C$_8$H$_{24}$Cl$_4$O$_2$Pb [Cmc2$_1$] by ML-r2SCAN+rVV10 → average electron effective mass 1.01 m₀
Er$_3$Ga$_2$Cu$_4$Sn$_6$Au$_6$ [Immm] by ML-r²SCAN → bulk modulus B 99 GPa
hexagonal Nb$_4$AlC$_3$ (0001)/triclinic HfZrO$_4$ (110) [baddeleyite (110)] Schottky contact by ML-r2SCAN+rVV10 with HSE06 band edges (remark: this method failed a lab check) → electron Schottky barrier 1.09 eV
CoSi$_2$B$_2$O$_8$ [P-1] by ML-r²SCAN → ion-clamped dielectric constant (r²SCAN) 3.22
amorphous Al$_{0.49}$Ge$_{0.47}$Y$_{0.04}$O$_x$N$_y$ (N/(N+O) = 0.32) by ML-r²SCAN (remark: a learned potential made the glass) → predicted band gap (tail states included) 2.93 eV
LaHf on amorphous HfO$_2$ by ML-r²SCAN (remark: a learned potential made the glass) → unrelaxed work of separation 3.02 J/m2
trigonal HfTe$_2$ (0001)/chalcopyrite AgInTe$_2$ (110) Schottky contact by ML-r2SCAN+rVV10 with HSE06 band edges (remark: this method failed a lab check) → electron Schottky barrier 0.37 eV
SrBi$_4$O$_7$ [C2/c] by ML-r²SCAN → r2SCAN-BTE orientationally averaged lattice thermal conductivity at 300 K in the isotopically pure limit 1.45 W/(m·K)